| Crystal | Space group | Case | Theory | Remark | Result |
|---|---|---|---|---|---|
| (11$\bar{2}$0)-oriented La$_3$Sc$_6$Sn$_2$PSe$_6$ surface | P3m1, No. 156 | - | ML-r2SCAN | - | surface energy per unit area 0.9 J m⁻² |
| (11$\bar{2}$0)-oriented ordered CdTe$_{0.25}$S$_{0.75}$ surface | R3m, No. 160 | from the bulk band edges | ML-HSE06 | - | ionization potential 5.4 eV |
| (0001)-oriented NiAl$_6$Si$_2$ surface | P$\bar{6}$2m, No. 189 | - | ML-r2SCAN | - | surface energy per unit area 1.0 J m⁻² |
| Hg0.0625Zn0.6875Cd0.25Se/Al0.4375Ga0.5625As0.1875P0.8125 on GaAs(001) | - | - | ML-HSE06 + SOC | this method failed a lab check | valence band offset (Hg$_{0.0625}$Zn$_{0.6875}$Cd$_{0.25}$Se relative to Al$_{0.4375}$Ga$_{0.5625}$As$_{0.1875}$P$_{0.8125}$) -0.3 eV |
| Ba3Zn2In3 | C2/m | (001) surface | ML-RPBE | - | RPBE adsorption energy of Cl -2.3 eV |
| LiSeF6 | R-3 | (11-20) surface | ML-r2SCAN | - | surface energy per unit area 0.1 J m⁻² |
| MgMnGe | P4/nmm, No. 129 | - | ML-r2SCAN | - | orientation-averaged linear expansion coefficient α(300 K) 16 ppm/°C |
| Si$_{47}$N$_{38}$H$_{15}$ glass (2.219 g/cm3) | - | - | ML-r²SCAN+rVV10 | a learned potential made the glass | E 119 GPa |
| TaPt$_9$Sn$_2$ | P4/mmm, No. 123 | - | ML-r2SCAN | - | modulus of elasticity in shear 71 GPa |
| AgCrTiS$_4$ | Cm, No. 8 | missing Cr atom (v$_\text{Cr}$), optimal growth conditions for forming the defect | ML-r²SCAN+rVV10 with HSE06 band edges | further charges may be stable | energy of defect formation with the Fermi level at the gap centre 1.7 eV |
| GeAlBi$_2$ | R3m, No. 160 | - | ML-r²SCAN+rVV10 | without LO-TO splitting | highest phonon wavenumber at q = 0 (without LO–TO splitting) 320 1/cm |
| Te$_9$Se$_{91}$ glass | - | - | ML-r²SCAN+rVV10 | a learned potential made the glass | dens. 4.4 g/cm^3 |